Machine-learning estimates, not calculations

compound & symmetry & system & theory & remark & result \\
\hline
bixbyite In2O3 & - & first-neighbour pair formed by interstitial H and one Cd atom in place of a host In atom & ML-predicted HSE06 & shallow levels aren't counted & transition level below conduction band (+1/0) 2.22 eV \\
wurtzite GaN & - & Cd at a site normally held by Ga next to Cu at a site normally held by Ga & ML-estimated HSE06 & - & binding energy for all-neutral constituents 0.41 eV \\
rutile SnO2 & - & N on O's site next to W on Sn's site & estimated HSE06 & - & binding energy (Fermi level at the valence band's top) -2.32 eV \\
GaSb & - & mobile interstitial Zr carrying total charge +2, zinc-blende & estimated r2SCAN & - & long-range migration barrier 1.58 eV \\
monoclinic HfO2 & - & complex of Al replacing a Hf atom and P in place of one O atom & ML-estimated HSE06 & shallow levels aren't counted & E(+4/+2) − E_VBM 2.28 eV \\
hexagonal La2O3 & - & nearest-neighbor pair of a carbon interstitial and silicon on the lanthanum site & ML-estimated HSE06 & shallow levels aren't counted & location of ε(+5/+3) above the valence band edge 2.51 eV \\
bixbyite Y2O3 & - & one Li atom in an interstitial position directly beside a single Be interstitial & surrogate HSE06 & - & energy released by the reaction Be_i(0) + Li_i(-1) → Be_i–Li_i(-1) 0.29 eV \\
alpha-quartz GeO2 & P3121 & Si on the O sublattice directly beside Al substituting for Ge & ML-predicted HSE06 & shallow levels aren't counted & (+3/+2) level measured from the valence band maximum 2.18 eV \\
beta-Si3N4 & - & single B atom replacing Si with a vacancy on the Si sublattice as its nearest neighbour & surrogate HSE06 & shallow levels aren't counted & -2/-3 ionization level above the VBM 2.41 eV \\
fcc Cu & - & Fe_Cu with a neighbouring V_Cu & estimated r2SCAN & - & long-range migration barrier 0.75 eV \\
orthorhombic Si2N2O & - & aluminum at a silicon site paired with a Na_i interstitial & ML-predicted HSE06 & - & energy gain upon Al_Si(-1) + Na_i(-1) → Al_Si–Na_i(-2) -0.22 eV \\
β-Ga2O3 & C2/m & Cl atom at an interstitial site beside N at an O site & ML-predicted HSE06 & - & energy gain upon N_O(-1) + Cl_i(+1) → N_O–Cl_i(0) 1.41 eV \\